Values estimated by a neural network for possibly hypothetical materials (not calculations).

| compound | symmetry | case | method | energy to exchange two nearby atoms [eV] |
|---|---|---|---|---|
| ZrNi4Ga | F-43m, cubic | interchange of one Ni atom and one Zr atom, charge: 0 | ML-r2SCAN meta-GGA | 1.31 |
| MgAcAl3O7 | Cmm2 | Ac and Mg on each other's sites, charge: 0 | ML-r2SCAN meta-GGA | 2.60 |
| Mg8InGa3Cu3Si6 | Imm2, orthorhombic | interchange of one Cu atom and one Si atom, charge: 0 | ML-r2SCAN meta-GGA | 0.29 |
| Zr6Al3In5Pd6 | Immm, orthorhombic | interchange of one In atom and one Pd atom, charge: 0 | ML-r2SCAN meta-GGA | 0.95 |
| LaScCr2As2O2 | P4mm, tetragonal | interchange of one La atom and one Cr atom, charge: 0 | ML-r2SCAN meta-GGA | 3.57 |
| In8Sb | I4/mmm, tetragonal | interchange of one In atom and one Sb atom, charge: 0 | ML-r2SCAN meta-GGA | 0.05 |
| Ta4CS5 | C2/m, monoclinic | interchange of one C atom and one Ta atom, charge: 0 | ML-r2SCAN meta-GGA | 8.39 |
| CaRh2Ge2 | I4/mmm | Ge and Rh on each other's sites, charge: 0 | ML-r2SCAN meta-GGA | 3.39 |
| ScCr6P4 | P-6m2, hexagonal | interchange of one Sc atom and one Cr atom, charge: 0 | ML-r2SCAN meta-GGA | 1.68 |
| calcium orthostannate | I4/mmm, tetragonal | interchange of one Sn atom and one Ca atom, charge: 0 | ML-r2SCAN meta-GGA | 2.69 |
| HgCd3Te4 | P-43m, cubic | interchange of one Cd atom and one Hg atom, charge: 0 | ML-r2SCAN+rVV10 | 0.00 |
| yavapaiite-type BaSn(PO4)2 | - | interchange of one Ba atom and one Sn atom, charge: 0 | ML-r2SCAN meta-GGA | 6.69 |
| HfTiSi2O8 | I-4m2, tetragonal | interchange of one Hf atom and one Ti atom, charge: 0 | ML-r2SCAN meta-GGA | -0.05 |
| Ag2Bi2SeS3 | C2, monoclinic | interchange of one Ag atom and one Bi atom, charge: 0 | ML-r2SCAN meta-GGA | 0.54 |
| Ta3Si3N | Fd-3m, cubic | interchange of one Si atom and one Ta atom, charge: 0 | ML-r2SCAN meta-GGA | 2.84 |
| Ir3Zn | Pm-3m, cubic | interchange of one Zn atom and one Ir atom, charge: 0 | ML-r2SCAN meta-GGA | 0.37 |